# Learned estimates of DFT results for real and hypothetical materials

ML-r²SCAN gives TiVC (P3m1) an electron-phonon resistivity at 300 K of 36.6 μΩ-cm.
ML-r²SCAN gives NiAg<sub>2</sub>Sb<sub>2</sub> (I4/mmm) an electron-phonon resistivity at 300 K of 16.1 μΩ-cm.
ML-GGA-PBEsol predicts that ThCo2C2 (I4/mmm) has an electron-phonon resistivity at 300 K of 22.0 μΩ-cm.
ML-GGA-PBEsol gives VSiB (Cmcm) an electron-phonon resistivity at 300 K of 15.3 μΩ-cm.
ML-r²SCAN gives Rb<sub>2</sub>In<sub>3</sub> (Immm) an electron-phonon resistivity at 300 K of 61 μΩ-cm.
ML-r²SCAN gives NdNi2As2 (P4/nmm) an electron-phonon resistivity at 300 K of 32.5 μΩ-cm.
ML-r²SCAN predicts that V2Ni9Ge7 (P-3m1) has an electron-phonon resistivity at 300 K of 58 μΩ-cm.
ML-r²SCAN gives NiInGe (P2<sub>1</sub>/m) an electron-phonon resistivity at 300 K of 14.5 μΩ-cm.
ML-r²SCAN predicts that Sr<sub>2</sub>RhIr (Cm) has an electron-phonon resistivity at 300 K of 26.9 μΩ-cm.
ML-GGA-PBEsol gives Cu<sub>2</sub>Bi<sub>9</sub>Au (Pca2<sub>1</sub>) an electron-phonon resistivity at 300 K of 60 μΩ-cm.
ML-PBEsol + spin-orbit coupling predicts that BaCu<sub>9</sub>Zn<sub>4</sub> (I4/mcm) has an electron-phonon resistivity at 300 K of 15.7 μΩ-cm.
ML-r²SCAN gives Ba<sub>2</sub>Co<sub>9</sub>Si<sub>15</sub>GeRh<sub>3</sub>Au<sub>4</sub> (Fm-3m) an electron-phonon resistivity at 300 K of 27.3 μΩ-cm.
ML-r²SCAN predicts that Sc<sub>6</sub>CoCu<sub>8</sub>S<sub>4</sub> (P-3m1) has an electron-phonon resistivity at 300 K of 50 μΩ-cm.
ML-r²SCAN predicts that Zr<sub>6</sub>Pd<sub>7</sub>Sb<sub>16</sub> (Fm-3m) has an electron-phonon resistivity at 300 K of 95 μΩ-cm.
ML-PBEsol + spin-orbit coupling gives Sc<sub>4</sub>MgRu (P4/mmm) an electron-phonon resistivity at 300 K of 54 μΩ-cm.
ML-PBEsol + spin-orbit coupling predicts that Ba3Ca4La2Sn3Au6 (Imm2) has an electron-phonon resistivity at 300 K of 127 μΩ-cm.
ML-GGA-PBEsol predicts that LaGa<sub>2</sub>Al<sub>2</sub> (I4/mmm) has an electron-phonon resistivity at 300 K of 20.8 μΩ-cm.
ML-PBEsol + spin-orbit coupling gives Ca<sub>2</sub>In<sub>8</sub>Bi (P4/mmm) an electron-phonon resistivity at 300 K of 28.9 μΩ-cm.
ML-r²SCAN gives SmMn<sub>4</sub>Al<sub>8</sub> (I4/mmm) an electron-phonon resistivity at 300 K of 41.9 μΩ-cm.
ML-PBEsol + spin-orbit coupling predicts that IrGe<sub>2</sub> (Pnnm) has an electron-phonon resistivity at 300 K of 37.5 μΩ-cm.
ML-r²SCAN predicts that Ti<sub>6</sub>N (R-3) has an electron-phonon resistivity at 300 K of 95 μΩ-cm.
ML-r²SCAN gives Ni<sub>3</sub>FeS<sub>4</sub> (P-43m) an electron-phonon resistivity at 300 K of 41.1 μΩ-cm.
ML-r²SCAN gives NaNiGa<sub>2</sub>Al<sub>4</sub> (P4/mmm) an electron-phonon resistivity at 300 K of 9.9 μΩ-cm.
ML-PBEsol + spin-orbit coupling predicts that Lu<sub>3</sub>CoNi (R-3m) has an electron-phonon resistivity at 300 K of 39.2 μΩ-cm.
ML-r²SCAN gives YNi2Al (Fm-3m) an electron-phonon resistivity at 300 K of 26.3 μΩ-cm.
ML-r²SCAN predicts that Ho<sub>4</sub>Ga<sub>7</sub>Ge<sub>6</sub> (Im-3m) has an electron-phonon resistivity at 300 K of 47 μΩ-cm.
ML-r²SCAN predicts that BaSr2Mg2CoSn18 (Amm2) has an electron-phonon resistivity at 300 K of 79 μΩ-cm.
ML-r²SCAN gives ScNi<sub>2</sub>Ga<sub>2</sub> (P4/nmm) an electron-phonon resistivity at 300 K of 32.6 μΩ-cm.
ML-PBEsol + spin-orbit coupling predicts that La4Pd3 (I-43d) has an electron-phonon resistivity at 300 K of 216 μΩ-cm.
ML-r²SCAN predicts that TaOsB (Pnma) has an electron-phonon resistivity at 300 K of 69 μΩ-cm.
ML-r²SCAN gives La16Mg7Ag (P63/mmc) an electron-phonon resistivity at 300 K of 244 μΩ-cm.
ML-r²SCAN gives Cu<sub>4</sub>SiNi<sub>4</sub>Ge<sub>3</sub> (P4/nmm) an electron-phonon resistivity at 300 K of 13.4 μΩ-cm.